Surrogate-model predictions

| formula | symmetry | system | method | remark | result |
|---|---|---|---|---|---|
| monoclinic HfO2 | P21/c | calcium in place of one hafnium atom paired with selenium replacing an oxygen atom | ML-HSE06 | shallow levels aren't counted | position of the +2/0 level above the VBM 1.81 eV |
| 4H-SiC | - | complex of nickel on the carbon site and an extra, interstitial fluorine atom | surrogate HSE06 | shallow levels aren't counted | ε(+2/+1) referenced to the valence band edge 0.44 eV |